{"compound": "single-layer TiS3 on a Pd(100) electrode", "method": "ML-r2SCAN+rVV10 with HSE06 band edges", "remark": "this method failed a lab check", "ΦBn [eV]": 0.30}
{"compound": "single-layer α-In2Se3 (tetrahedral In down) on a Pb(111) electrode", "method": "ML-r2SCAN+rVV10 with HSE06 band edges", "remark": "this method failed a lab check", "ΦBn [eV]": 0.12}
{"compound": "monolayer HfSe2 on ZrTe2", "method": "ML-r2SCAN+rVV10 with HSE06 band edges", "remark": "this method failed a lab check", "ΦBn [eV]": 0.31}
{"compound": "single-layer PtTe2 on an AuAl2(111) electrode", "method": "ML-r2SCAN+rVV10 with HSE06 band edges", "remark": "this method failed a lab check", "ΦBn [eV]": 0.79}
{"compound": "monolayer MoSi2N4 on RhTe2", "method": "ML-r2SCAN+rVV10 with HSE06 band edges", "remark": "this method failed a lab check", "ΦBn [eV]": 1.43}
{"compound": "single-layer ZrS3 on a Pb(100) electrode", "method": "ML-r2SCAN+rVV10 with HSE06 band edges", "remark": "this method failed a lab check", "ΦBn [eV]": 0.08}
{"compound": "single-layer WSi2N4 on a TiN(110) electrode", "method": "ML-r2SCAN+rVV10 with HSE06 band edges", "remark": "this method failed a lab check", "ΦBn [eV]": 0.11}
{"compound": "single-layer MoTe2 on a Fe(110) electrode", "method": "ML-r2SCAN+rVV10 with HSE06 band edges", "remark": "this method failed a lab check", "ΦBn [eV]": 0.67}
{"compound": "single-layer WSe2 on a Ru(10-10) electrode", "method": "ML-r2SCAN+rVV10 with HSE06 band edges", "remark": "this method failed a lab check", "ΦBn [eV]": 0.85}
{"compound": "single-layer MoSi2N4 on a VS2 electrode", "method": "ML-r2SCAN+rVV10 with HSE06 band edges", "remark": "this method failed a lab check", "ΦBn [eV]": 1.86}
{"compound": "single-layer arsenene on a CoSi2(110) electrode", "method": "ML-r2SCAN+rVV10 with HSE06 band edges", "remark": "this method failed a lab check", "ΦBn [eV]": 0.74}
{"compound": "single-layer phosphorene on a Cu3Au(111) electrode", "method": "ML-r2SCAN+rVV10 with HSE06 band edges", "remark": "this method failed a lab check", "ΦBn [eV]": 0.45}